ML estimates for possibly hypothetical materials:

| compound | functional | GB segregation free energy [eV] |
|---|---|---|
| Ga impurity in W at T = 600 K | ML-DFT (r2SCAN) | -1.00 |
| Sn impurity in Cu at T = 450 K | ML-DFT (r2SCAN) | -0.63 |
| Hf in Pd at 600 K | ML-DFT (r2SCAN) | -0.02 |
| Sc impurity in Co at T = 450 K | ML-DFT (r2SCAN) | -0.84 |
| Tl impurity in Cu at T = 600 K | ML-DFT (r2SCAN) | -0.74 |
| Na in Au at 750 K | ML-DFT (r2SCAN) | -0.22 |
| Rh impurity in Cu at T = 500 K | ML-DFT (r2SCAN) | -0.13 |
| Fe impurity in Ta at T = 400 K | ML-DFT (r2SCAN) | -0.91 |
| H impurity in Ti at T = 700 K | ML-DFT (r2SCAN) | 0.01 |
| I impurity in Cu at T = 850 K | ML-DFT (r2SCAN) | -1.26 |
| Se impurity in Ta at T = 550 K | ML-DFT (r2SCAN) | -1.69 |
| Mg impurity in Cu at T = 700 K | ML-DFT (r2SCAN) | -0.45 |
| P impurity in Al at T = 550 K | ML-DFT (r2SCAN) | -0.59 |
| As impurity in Ni at T = 650 K | ML-DFT (r2SCAN) | -0.63 |
| H impurity in Au at T = 850 K | ML-DFT (r2SCAN) | -0.12 |
| Cr in Ir at 650 K | ML-DFT (r2SCAN) | -0.11 |